All results below come from a machine-learned surrogate that estimates what the named method would give; none is a calculation or measurement. Some random noise has been added.

The interstitial detachment energy (cost of moving the added interstitial far from the cluster, all species neutral) obtained with surrogate HSE06 for a vacancy decorated with three Mg on adjacent substitutional sites in diamond-cubic Ge (Fd-3m) with the Co_i defect attached is about 2.4 eV.
With exchange and correlation described by surrogate r2SCAN, the interfacial segregation energy for beryllium on a host lattice site at an interface site in the Ir<sub>2</sub>Si/SiGe(001) stack (remark: an idealized interface) is about -1.7 eV.
For Pd(001) on TaN-terminated TaN(10-11) (tungsten carbide structure) with a sheet density of 1.1e15 chromium atoms per cm² where the two meet (remark: not checked against measurements), the surrogate r2SCAN separation energy per unit area (after relaxation, impurity kept on the side that minimizes the energy) is about 3.81 J/m².
For reference, the surrogate r2SCAN segregation energy (dopant energy at the best interface site minus that inside the semiconductor) for the nitrogen-on-Si substitution placed at the TaRh<sub>3</sub>-on-Si(001) interface (remark: an idealized interface) is about -2.9 eV.
The surrogate HSE06 binding energy (neutral defects, positive if bound) for a complex of a substitutional tin impurity and a substitutional platinum impurity in diamond-cubic germanium (Fd3̄m) is 0.3 eV.
Density functional theory with surrogate r2SCAN puts the relaxed work of separation for TaB(111) (CrB structure) covered first with 11.5 atoms/nm² of hydrogen and then with Na(110) (remark: not checked against measurements) at about 1.2 J/m².
Surrogate HSE06 predicts the binding energy Eb for neutral pair from neutral constituents (energy released on pairing) for an interstitial nitrogen atom next to a substitutional silver dopant in Ge to be about 0.54 eV.
The surrogate r2SCAN+rVV10 prediction for the work of separation (relaxed separated slabs minus the joined interface, per unit area, with the impurity on its preferred side) of Sn(100) bonded to Ta<sub>2</sub>O<sub>5</sub>(100) (B-type pentoxide structure) with nitrogen at 1/3 monolayer coverage in between (remark: this method failed a lab check: a work of adhesion's change between two substrates) is 0.9 J/m².
If you need the binding energy (positive if they attract) (between neutral defects) for a Te substitutional on O adjacent to a Br substitutional on O (TeO–BrO) in θ-aluminium oxide, surrogate HSE06 gives about -2.01 eV.
